CoSc₂C₄ (Ibam, no. 72) by ML-r2SCAN => predicted band gap 0.00 eV
La5Sn2O12 (C2/m) by ML-r2SCAN => predicted band gap 0.00 eV
Co₄Mn₂TiTa (P4/mmm, no. 123) by ML-r2SCAN => predicted band gap 0.00 eV
Cu₃Nb₂Hf₁₄Ca₃O₃₉ (C2/m, no. 12) by ML-r²SCAN+U => predicted band gap 2.00 eV
Li2MgTiO4 (Pmn21) by ML-r2SCAN => predicted band gap 5.37 eV
HfTlKCl₆ (P2₁, no. 4) by ML-r²SCAN+rVV10 => predicted band gap 4.16 eV
Cu2Sn2I3Br3 (Cmm2) by ML-r²SCAN+rVV10 => predicted band gap 1.61 eV
Sr(SH)₂·2H₂O (C2/m, no. 12) by ML-r²SCAN+rVV10 => predicted band gap 4.28 eV
Cu₈BaTe₆S (Pm3̄, no. 200) by ML-r2SCAN => predicted band gap 0.00 eV
MgSrN (Cmcm, no. 63) by ML-r2SCAN => predicted band gap 0.00 eV
Ba2Ni2Hg (Cmmm) by ML-r2SCAN => predicted band gap 0.00 eV
Mg₃K₂F₈ (C2/m, no. 12) by ML-r²SCAN+U => predicted band gap 7.12 eV